{"formula": "ScCu2Ga on InAs(110)", "xc": "ML-r2SCAN meta-GGA", "interfacial energy γ [J m⁻²]": -0.07}
{"formula": "Si(111)/Hf2Ni interface", "xc": "ML-r2SCAN meta-GGA", "interfacial energy γ [J m⁻²]": -0.33}
{"formula": "BP(001)/HfZn2 interface", "xc": "ML-r2SCAN meta-GGA", "interfacial energy γ [J m⁻²]": 0.93}
{"formula": "Ti2In5 on AlN(0001)", "xc": "ML-r2SCAN meta-GGA", "interfacial energy γ [J m⁻²]": 1.76}